crystal, method, result
"Si(111) [Fd3̄m] with an YVO₄(100) [I4₁/amd] overlayer, coincidence cell 2", ML-r2SCAN+rVV10 with HSE06 band edges, Ev(YVO₄) - Ev(Si) -3.6 eV
IrP₃(100) [Im3̄] with a MoTe₂(0001) [P6₃/mmc] overlayer, ML-r2SCAN+rVV10 with HSE06 band edges, Ev(MoTe₂) - Ev(IrP₃) -0.7 eV
P4/nmm SrHBr(001) on I-42d CuInTe2(110), ML-r2SCAN+rVV10 with HSE06 band edges, Ev(SrHBr) - Ev(CuInTe₂) -2.0 eV
"Ta₂O₅(110) [C2/c] with a CuBr(110) [F4̄3m] overlayer, coincidence cell 2", ML-r2SCAN+rVV10 with HSE06 band edges, Ev(CuBr) - Ev(Ta₂O₅) 2.4 eV
MgGeAs₂(100) [I4̄2d] with a CaF₂(110) [Fm3̄m] overlayer, ML-r2SCAN+rVV10 with HSE06 band edges, Ev(CaF₂) - Ev(MgGeAs₂) -5.8 eV
Pbca PdS2(001) on Pn-3m Cu2O(110), ML-r2SCAN+rVV10 with HSE06 band edges, Ev(PdS₂) - Ev(Cu₂O) 0.2 eV
ZrGeTe₄(010) [Cmc2₁] with a MgBr₂(0001) [P3̄m1] overlayer, ML-r2SCAN+rVV10 with HSE06 band edges, Ev(MgBr₂) - Ev(ZrGeTe₄) -3.2 eV
SrHfO₃(010) [Pnma] with a BiOCl(001) [P4/nmm] overlayer, ML-r2SCAN+rVV10 with HSE06 band edges, Ev(BiOCl) - Ev(SrHfO₃) -2.0 eV
"ZnP₂(001) [P4₃2₁2] with an Ag₂BaS₂(0001) [P3̄m1] overlayer, coincidence cell 2", ML-r2SCAN+rVV10 with HSE06 band edges, Ev(Ag₂BaS₂) - Ev(ZnP₂) -0.4 eV
AlVO₄(112) [Cmcm] with a Ca₃SnO(110) [Pm3̄m] overlayer, ML-r2SCAN+rVV10 with HSE06 band edges, Ev(Ca₃SnO) - Ev(AlVO₄) 4.3 eV
I4/mmm La2O2Te(103) on P-4m2 AlInAs2(112) [zincblende (110)], ML-r2SCAN+rVV10 with HSE06 band edges, Ev(La₂O₂Te) - Ev(AlInAs₂) -0.3 eV
TeO₃(0001) [R3̄c] with a ZrSe₃(001) [P2₁/m] overlayer, ML-r2SCAN+rVV10 with HSE06 band edges, Ev(ZrSe₃) - Ev(TeO₃) 2.6 eV
F-43m BeTe(110) on P3121 BaZnO2(0001), ML-r2SCAN+rVV10 with HSE06 band edges, Ev(BeTe) - Ev(BaZnO₂) 1.8 eV
"CuF₂(101) [I4/mmm] with a BiCuS₂(001) [Pnma] overlayer, coincidence cell 2", ML-r2SCAN+rVV10 with HSE06 band edges, Ev(BiCuS₂) - Ev(CuF₂) 2.1 eV
R3m InSe(0001) on Fd-3m Si(110), ML-r2SCAN+rVV10 with HSE06 band edges, Ev(InSe) - Ev(Si) 0.1 eV
UO₂F₂(0001) [R3̄m] with a MnTe(0001) [P6₃/mmc] overlayer, ML-r2SCAN+rVV10 with HSE06 band edges, Ev(MnTe) - Ev(UO₂F₂) 3.1 eV